# Properties predicted by machine learning for possibly hypothetical materials (not calculations)

Within ML-HSEsol, orthorhombic MgGa₂GeN₄ (space group No. 65) is found to have an estimated band-gap energy of 2.33 eV.
monoclinic Na₂CdSnSe₂Te₂ (space group No. 5) was studied in ML-DFT-HSE06, where its estimated band-gap energy equals 1.86 eV.